Estimated by a model fitted to DFT

With estimated HSE06, we obtain for Cr at an interstitial site adjacent to Fe at an interstitial site (Cr$_{i}$–Fe$_{i}$) in monoclinic hafnium oxide a pair binding energy (> 0 is attractive) for (Cr$_{i}$–Fe$_{i}$)$^{0}$ from Cr$_{i}^{0}$ + Fe$_{i}^{0}$ of 0.62 eV.

With surrogate HSE06, we obtain for C incorporated on the Ga sublattice adjacent to Mo incorporated on the Ga sublattice (CGa–MoGa) in hexagonal gallium nitride a pair binding energy (> 0 is attractive) for Fermi energy at mid-gap of 0.33 eV.

Calculations on Cr at an interstitial site adjacent to N at an interstitial site (Cr$_{i}$–N$_{i}$) in rutile titanium dioxide with surrogate HSE06 yield a pair binding energy (> 0 is attractive) for (Cr$_{i}$–N$_{i}$)$^{+3}$ from Cr$_{i}^{+2}$ + N$_{i}^{+1}$ of 0.5 eV.

Calculations on B incorporated on the Ge sublattice adjacent to Be at an interstitial site (B$_{Ge}$–Be$_{i}$) in zinc-blende SiGe (an ordered alloy) with ML-predicted HSE06 yield a pair binding energy (> 0 is attractive) for (B$_{Ge}$–Be$_{i}$)$^{-1}$ from B$_{Ge}^{-1}$ + Be$_{i}^{0}$ of 0.32 eV.

Calculations on a vacancy of O next to interstitial Hf in HfZrO4 [Pc] (an ordered alloy) with surrogate HSE06 yield a pair binding energy (> 0 is attractive) for neutral pair from neutral constituents of 1.69 eV.

With estimated HSE06, we obtain for Mo incorporated on the In sublattice adjacent to O incorporated on the P sublattice (MoIn–OP) in zinc-blende indium phosphide [F$\bar{4}$3m] (remark: shallow levels aren't counted) a (+1/0) donor level above the valence band of 0.86 eV.

Calculations on Cl incorporated on the Si sublattice adjacent to N at an interstitial site (Cl$_{Si}$–N$_{i}$) in 4H-silicon carbide with ML-HSE06 (remark: shallow levels aren't counted) yield a (-1/-2) double acceptor level above the valence band of 3.04 eV.

With ML-HSE06, we obtain for Hf incorporated on the Al sublattice adjacent to Sc incorporated on the Al sublattice (HfAl–ScAl) in theta-alumina a pair binding energy (> 0 is attractive) for neutral pair from neutral constituents of 0.33 eV.

Calculations on Zr incorporated on the Al sublattice adjacent to C at an interstitial site (Zr$_{Al}$–C$_{i}$) in wurtzite aluminum nitride [P6$_3$mc] with ML-estimated HSE06 (remark: shallow levels aren't counted) yield a (+1/0) donor level above the valence band of 2.8 eV.

Calculations on B on W's site next to B on W's site in 2H-WS2 [P63/mmc] with ML-predicted HSE06 (remark: shallow levels aren't counted) yield a (-1/-2) double acceptor level above the valence band of 0.68 eV.

With surrogate HSE06, we obtain for La incorporated on the B sublattice adjacent to a vacancy on the B sublattice (LaB–VB) in hexagonal boron nitride a pair binding energy (> 0 is attractive) for (La$_{B}$–V$_{B}$)$^{+2}$ from La$_{B}^{+2}$ + V$_{B}^{0}$ of 4.83 eV.

With ML-estimated r2SCAN, we obtain for vacancy-assisted diffusion of substitutional Ru on N sites in rock-salt zirconium nitride [Fm$\bar{3}$m] a migration barrier of 3.86 eV.

With ML-predicted HSE06, we obtain for a vacancy of C next to interstitial F in C [Fd-3m] a pair binding energy (> 0 is attractive) for (V$_{C}$–F$_{i}$)$^{0}$ from V$_{C}^{+1}$ + F$_{i}^{-1}$ of 5.01 eV.

With ML-estimated HSE06, we obtain for Fe incorporated on the Zn sublattice adjacent to In incorporated on the Zn sublattice (FeZn–InZn) in wurtzite zinc oxide [P6$_3$mc] a pair binding energy (> 0 is attractive) for (Fe$_{Zn}$–In$_{Zn}$)$^{+2}$ from Fe$_{Zn}^{+1}$ + In$_{Zn}^{+1}$ of -0.4 eV.

Calculations on a substitutional Se dopant adjacent to Co at an interstitial site (Se$_{Si}$–Co$_{i}$) in diamond cubic silicon with estimated HSE06 yield a pair binding energy (> 0 is attractive) for neutral pair from neutral constituents of 0.63 eV.

With estimated HSE06, we obtain for Cd incorporated on the Ga sublattice adjacent to Mn incorporated on the Ga sublattice (CdGa–MnGa) in beta-gallium oxide (remark: shallow levels aren't counted) a (+2/+1) double donor level above the valence band of 0.23 eV.

Calculations on interstitial C next to interstitial F in alpha-quartz GeO2 [P3121] with ML-HSE06 (remark: shallow levels aren't counted) yield a (+2/+1) double donor level above the valence band of 0.1 eV.

With estimated HSE06, we obtain for K incorporated on the Y sublattice adjacent to a vacancy on the O sublattice (KY–VO) in C-type yttrium oxide a pair binding energy (> 0 is attractive) for (K$_{Y}$–V$_{O}$)$^{-2}$ from K$_{Y}^{-2}$ + V$_{O}^{0}$ of 0.29 eV.

With surrogate r2SCAN, we obtain for Ta hopping between interstitial positions in bulk 2H-molybdenum disulfide [P6$_3$/mmc] (+2 charge state) a migration barrier of 1.67 eV.

With estimated HSE06, we obtain for As incorporated on the Si sublattice adjacent to Mg incorporated on the Si sublattice (AsSi–MgSi) in β-silicon nitride (remark: shallow levels aren't counted) a (0/-1) acceptor level above the valence band of 0.87 eV.

Calculations on C incorporated on the As sublattice adjacent to In incorporated on the Ga sublattice (CAs–InGa) in ZB gallium arsenide with estimated HSE06 yield a pair binding energy (> 0 is attractive) for (C$_{As}$–In$_{Ga}$)$^{-1}$ from C$_{As}^{-1}$ + In$_{Ga}^{0}$ of 0.07 eV.

Calculations on In incorporated on the W sublattice adjacent to Cu at an interstitial site (In$_{W}$–Cu$_{i}$) in 2H-tungsten diselenide [P6$_3$/mmc] with estimated HSE06 yield a pair binding energy (> 0 is attractive) for Fermi energy at the conduction band edge of 0.73 eV.

With ML-estimated HSE06, we obtain for B incorporated on the Mg sublattice adjacent to C incorporated on the Mg sublattice (BMg–CMg) in periclase (magnesium oxide) (remark: shallow levels aren't counted) a (+3/+1) transition level below the conduction band of 3.22 eV.

With ML-HSE06, we obtain for Hf incorporated on the Ga sublattice adjacent to Li incorporated on the Ga sublattice (HfGa–LiGa) in 3C-gallium phosphide a pair binding energy (> 0 is attractive) for (Hf$_{Ga}$–Li$_{Ga}$)$^{-1}$ from Hf$_{Ga}^{+1}$ + Li$_{Ga}^{-2}$ of 0.81 eV.

With ML-estimated HSE06, we obtain for Ca incorporated on the Sn sublattice adjacent to Fe at an interstitial site (Ca$_{Sn}$–Fe$_{i}$) in cassiterite (tin dioxide) (remark: shallow levels aren't counted) a (+2/+1) double donor level above the valence band of 0.31 eV.

With surrogate HSE06, we obtain for an O antisite on the N site adjacent to Fe at an interstitial site (O$_{N}$–Fe$_{i}$) in sinoite (disilicon dinitride oxide) (remark: shallow levels aren't counted) a (+1/0) donor level above the valence band of 4.03 eV.

Calculations on As incorporated on the Zn sublattice adjacent to Mo incorporated on the Zn sublattice (AsZn–MoZn) in zinc-blende ZnTe with ML-predicted HSE06 yield a pair binding energy (> 0 is attractive) for (As$_{Zn}$–Mo$_{Zn}$)$^{+2}$ from As$_{Zn}^{+1}$ + Mo$_{Zn}^{+1}$ of -0.17 eV.

With ML-estimated HSE06, we obtain for a substitutional In dopant adjacent to a substitutional vanadium dopant in germanium-I a pair binding energy (> 0 is attractive) for Fermi energy at mid-gap of 0.65 eV.